Predictions of a model fitted to DFT for materials that may not exist:

When CdMgTe$_{2}$ (space group #122) is calculated with ML-r²SCAN+rVV10, the highest LO phonon frequency at Γ is 273 cm^-1. We ran ML-DD-r²SCANH with spin-orbit coupling on Mg$_{2}$SbN$_{3}$ (space group #12) and found that its lowest direct band-to-band transition energy minus band gap in DD-r2SCANH is 0.055 eV.